A fitted model's guesses for real and hypothetical materials (not first-principles results).

Task: estimate the ML-r2SCAN+rVV10 with HSE06 band edges result for the InSe(0001) [P63/mmc]/rhombohedral CdCl2(0001) heterojunction.
Answer: valence offset (film less substrate) 3.18 eV

Task: estimate the ML-r²SCAN result for amorphous Hf35Si30Pb18Ta17 oxide (remark: a learned potential made the glass).
Answer: static dielectric constant 13.1

Task: estimate the ML-r²SCAN result for amorphous silver-germanium-selenium-sulfur (5 at.% Ag, 11 at.% Ge, 74 at.% Se and 10 at.% S) (remark: a learned potential made the glass).
Answer: static dielectric constant 10.3

Task: estimate the ML-GGA-PBEsol result for B2PbPd2 [P-6m2, No. 187].
Answer: shear modulus 41.3 GPa